Ir2HfGe in Cmcm, orthorhombic, (001) face by ML-DFT (r2SCAN) → specific surface energy 2.00 J/m²
BaAs2SnSeS3 in P1, triclinic by ML-DFT (r2SCAN) → static dielectric constant ε_0 16.0
a-Ta0.66Zr0.19Na0.15Ox by ML-r²SCAN+rVV10 (remark: a learned potential made the glass) → density (d) 6.88 g/cm³
a-Hf–As–Se (70 at.% Hf, 17 at.% As and 13 at.% Se) by ML-r²SCAN+rVV10 (remark: a learned potential made the glass) → E-modulus 109 GPa
1L MoTe2 supported on graphite by ML-r²SCAN+rVV10 → W_ad (unrelaxed) 0.33 J/m²
Si/Zn0.875Mg0.125S0.5Se0.5 heterojunction, strained to Si0.625Ge0.375 (001) by ML-HSE06 with spin–orbit coupling (remark: this method failed a lab check) → CBM of Zn0.875Mg0.125S0.5Se0.5 relative to Si 0.49 eV
Mg2Be2Ca in I4/mmm, tetragonal, (110) face by ML-DFT (r2SCAN) → work function φ 3.42 eV
NaYTe2 in P-421m, tetragonal, (101) face, from the bulk band edges by ML-r²SCAN+rVV10 → ionization potential 4.98 eV
YHgS2 in C2/m by ML-hybrid DFT (HSE06) → electronic part of the relative permittivity (ε_el) 6.01
AuPd5Ac2 in P4/mmm, tetragonal, (112) face by ML-DFT (r2SCAN) → work function φ 3.36 eV
AlZnSbTe in R3m, rhombohedral by ML-DFT (r2SCAN) → hole effective mass 0.41 mₑ
Fd-3m ZnGa2O4(111) on I4/mcm TlInSe2(110) by ML-r²SCAN+rVV10 (remark: this method failed a lab check) → interface separation energy 1.38 J/m²